Estimates, from a fitted model

Table. ML-estimated melting point T_m [K].
BaCdSnSe4 1198
PtS7 580
Mo5O3 1828
CaTb2Lu2Se3S4 1791
Dy26Al9Ru8 (P4/mbm) 1245
In2Si(AsS3)2 960
Gd2Hf2Co 1360
Re3Cl7O7 426